Task: estimate the ML-r²SCAN result for CoCr2Ni5 (Amm2).
Answer: Debye temp. 500 K

Q: What does ML-r²SCAN give for BaCa2F6 (I4/mmm)?
A: The Debye temp. is 389 K.

Task: estimate the ML-r²SCAN result for Au2Ni3CuSi4 (P-4m2).
Answer: Debye temp. 330 K

Q: What does ML-r2SCAN+rVV10 give for Ba2Au3GaSb4 (P-4m2)?
A: The Debye temp. is 159 K.

Task: estimate the ML-r²SCAN result for Hf15TiO32 (Im-3m).
Answer: Debye temp. 471 K

Q: What does ML-r²SCAN give for Fe2Mn10V3 (Cmmm)?
A: The Debye temp. is 444 K.

Q: What does ML-r²SCAN give for AlBiIn2Ir5Mg2Pd5 (I4/mmm)?
A: The Debye temp. is 292 K.

Task: estimate the ML-r²SCAN result for Pt2SiSrZn (I4mm).
Answer: Debye temp. 243 K

Task: estimate the ML-r2SCAN+rVV10 result for RuO(NO3)2 (P4bm).
Answer: Debye temp. 273 K

Task: estimate the ML-r²SCAN result for Ba6Ca3Ga6Sn (Cmcm).
Answer: Debye temp. 204 K

Task: estimate the ML-r²SCAN result for MgRhTaW (Pmmm).
Answer: Debye temp. 335 K

Task: estimate the ML-r²SCAN result for La3Y4 (I4/mmm).
Answer: Debye temp. 206 K

Q: What does ML-r²SCAN give for AlAu2In3Zr2 (C2)?
A: The Debye temp. is 264 K.

Task: estimate the ML-r2SCAN+U result for FeHg2O6Sb (P21/c).
Answer: Debye temp. 403 K

Q: What does ML-r²SCAN give for Cr4PPd (F-43m)?
A: The Debye temp. is 441 K.

Q: What does ML-r²SCAN give for GdMg2Pd (Fm-3m)?
A: The Debye temp. is 229 K.